Task: estimate the ML-r2SCANh result for MgZn₄CdS₈ in P-1.
Answer: ε(0) 8.4